Within ML-r²SCAN+rVV10, a neutral vacancy on the bismuth sublattice (VBi) in Bi5Sb3S12 (R3) (Bi-rich conditions) is found to have a formation energy of 1.97 eV.
Within ML-DFT (r2SCAN), a neutral vacancy on the gallium sublattice (VGa) in ordered MgIn0.2Ga0.8 (P4/mmm) (Ga-rich conditions) is found to have a formation energy of 0.32 eV.